{"compound": "MgCa(AsN4)2", "space_group": "C2/m", "method": "ML-r²SCAN+U and HSE06", "birefringence magnitude": 0.298}
{"compound": "NaLa6AuI13Cl9", "space_group": "Pmm2", "method": "ML-r²SCAN and r²SCAN+rVV10", "birefringence magnitude": 0.415}
{"compound": "triclinic Au1 F5 Mg1", "space_group": "P1̄", "method": "ML-HSE06", "birefringence magnitude": 0.198}
{"compound": "LuCuO3", "space_group": "P1", "method": "ML-r²SCAN+U and HSE06", "birefringence magnitude": 0.598}